Surrogate-model predictions

- monolayer α-In2Se3 (octahedral In down) on TiC(100): ML-r2SCAN+rVV10 unrelaxed work of adhesion 0.57 J/m2
- NbSe₂/single-layer MoS₂: ML-r2SCAN+rVV10 unrelaxed work of adhesion 0.30 J/m2
- Tl(10-10)/single-layer Bi₂Se₃: ML-r2SCAN+rVV10 unrelaxed work of adhesion 0.49 J/m2
- Sn(101)/single-layer PdSe₂: ML-r2SCAN+rVV10 unrelaxed work of adhesion 0.57 J/m2
- Mo(111)/single-layer WSi₂N₄: ML-r2SCAN+rVV10 unrelaxed work of adhesion 0.47 J/m2
- TiN(100)/single-layer SnS: ML-r2SCAN+rVV10 unrelaxed work of adhesion 0.74 J/m2
- Bi(01-12)/single-layer antimonene: ML-r2SCAN+rVV10 unrelaxed work of adhesion 0.34 J/m2
- monolayer phosphorene on Pt3Sn(111): ML-r2SCAN+rVV10 unrelaxed work of adhesion 2.09 J/m2
- NiSi₂(111)/single-layer GeSe: ML-r2SCAN+rVV10 unrelaxed work of adhesion 1.09 J/m2
- monolayer WSi2N4 on Mg(10-10): ML-r2SCAN+rVV10 unrelaxed work of adhesion 0.20 J/m2
- WSi₂(110)/single-layer MoSSe (Se side down): ML-r2SCAN+rVV10 unrelaxed work of adhesion 0.83 J/m2
- HfSiS/single-layer PdS₂: ML-r2SCAN+rVV10 unrelaxed work of adhesion 0.29 J/m2